Estimates for ideal, clean interfaces

Compound; Functional; Remark; Result
Fd-3m NdPt2(100) on Pbam Ru5Si3(110); ML-predicted r²SCAN+rVV10; -; work of interfacial separation 3.7 J/m^2
Ir(001)/AlPO₄(10−12) stack; ML-predicted r²SCAN+rVV10; this method failed a lab check: a work of adhesion's change between two substrates; work of separation (WoS) 0.94 J/m^2
Fm-3m NiSi2(111) on Pnma Ca2GeO4(100); ML-predicted r²SCAN+rVV10; this method failed a lab check: work of separation; work of interfacial separation 0.74 J/m^2
V(100) (Im-3m)/YCuO₂(10-10) (P6₃/mmc); ML-predicted r²SCAN+rVV10; this method failed a lab check: work of separation; work of interfacial separation 2.03 J/m^2
BaZrO₃(100) (Pm-3m)/PdSe₂(001) (Pbca); ML-predicted r²SCAN+rVV10; -; work of interfacial separation 0.66 J/m^2
W(100) (Im-3m)/SrTe(100) (Fm-3m); ML-predicted r²SCAN+rVV10; this method failed a lab check: work of separation; work of interfacial separation 1.37 J/m^2
Fe₂B(001) (I4/mcm)/TaGe₂(10-10) (P6₂22); ML-predicted r²SCAN+rVV10; -; work of interfacial separation 3.64 J/m^2
ScB₂(0001) (P6/mmm)/ZrN(100) (Fm-3m); ML-predicted r²SCAN+rVV10; -; work of interfacial separation 3.54 J/m^2
V₃B₂(100) (P4/mbm)/SnF₃(110) (Fm-3m); ML-predicted r²SCAN+rVV10; this method failed a lab check: work of separation; work of interfacial separation 2.67 J/m^2
TaN(10-11) (P-6m2)/Ra(110) (Im-3m); ML-predicted r²SCAN+rVV10; -; work of interfacial separation 1.49 J/m^2
P-62m Pd2Si(0001) on Pnma TiSi(001); ML-predicted r²SCAN+rVV10; -; work of interfacial separation 3.05 J/m^2
Mo₂GaC(0001) (P6₃/mmc)/InSe(0001) (P6₃/mmc); ML-predicted r²SCAN+rVV10; this method failed a lab check: work of separation; work of interfacial separation 1.78 J/m^2
CoAl(110) (Pm-3m)/TbNiSb(110) (F-43m); ML-predicted r²SCAN+rVV10; this method failed a lab check: work of separation; work of interfacial separation 2.51 J/m^2
TiSi₂(021) (Cmcm)/Co(0001) (P6₃/mmc); ML-predicted r²SCAN+rVV10; -; work of interfacial separation 3.68 J/m^2
LaGa₂(10-11) (P6/mmm)/Na₂Se(110) (Fm-3m); ML-predicted r²SCAN+rVV10; this method failed a lab check: work of separation; work of interfacial separation 0.72 J/m^2
Ti(0001)/MgO(110) stack; ML-predicted r²SCAN+rVV10; this method failed a lab check: a work of adhesion's change between two substrates; work of separation (WoS) 2.77 J/m^2
Pm-3m TiTc(110) on P63/mmc Ti3AlC2(0001); ML-predicted r²SCAN+rVV10; -; work of interfacial separation 4.64 J/m^2
Pm(0001) (P6₃/mmc)/Ti₅Te₄(110) (I4/m); ML-predicted r²SCAN+rVV10; -; work of interfacial separation 1.73 J/m^2
Pm-3m NiAl(110) on Pnma GdScO3(001); ML-predicted r²SCAN+rVV10; this method failed a lab check: work of separation; work of interfacial separation 1.71 J/m^2
Au(111)/RhSi(110) stack; ML-predicted r²SCAN+rVV10; this method has passed no lab check, and failed one on pairs that react; work of separation (WoS) 2.5 J/m^2
Fm-3m NaI(100) on Pm-3m PbTiO3(100); ML-predicted r²SCAN+rVV10; -; work of interfacial separation 0.44 J/m^2
InSe(0001) (P6₃/mmc)/PtF₄(010) (Fdd2); ML-predicted r²SCAN+rVV10; -; work of interfacial separation 0.39 J/m^2
MoO₂(100) (P4₂/mnm)/SrO(100) (Fm-3m); ML-predicted r²SCAN+rVV10; this method failed a lab check: work of separation; work of interfacial separation 0.92 J/m^2
Fe₃Si(111) (Fm-3m)/K₂PdCl₄(100) (P4/mmm); ML-predicted r²SCAN+rVV10; this method failed a lab check: work of separation; work of interfacial separation 1.02 J/m^2
FePt(001) (P4/mmm)/Cr₂AlC(0001) (P6₃/mmc); ML-predicted r²SCAN+rVV10; -; work of interfacial separation 5.92 J/m^2
NbIr₃(100) (Pm-3m)/TaN(100) (Fm-3m); ML-predicted r²SCAN+rVV10; -; work of interfacial separation 4.41 J/m^2
P-421c Pd4S(110) on Fd-3m SrPd2(100); ML-predicted r²SCAN+rVV10; -; work of interfacial separation 2.69 J/m^2
GeF₂(100) (P2₁2₁2₁)/NaNO₃(10-14) (R-3c); ML-predicted r²SCAN+rVV10; -; work of interfacial separation 0.3 J/m^2
Cu₃Au(111)/YB-terminated YB₂(11−21) stack; ML-predicted r²SCAN+rVV10; this method has passed no lab check, and failed one on pairs that react; work of separation (WoS) 2.79 J/m^2
Cu₃Sn(001) (Pmmn)/YSb(100) (Fm-3m); ML-predicted r²SCAN+rVV10; -; work of interfacial separation 1.13 J/m^2
Ni₃S₂(10-11) (R32)/IrO₂(110) (P4₂/mnm); ML-predicted r²SCAN+rVV10; -; work of interfacial separation 1.55 J/m^2
CuAl(11-2) (C2/m)/SrMg(100) (Pm-3m); ML-predicted r²SCAN+rVV10; -; work of interfacial separation 2.09 J/m^2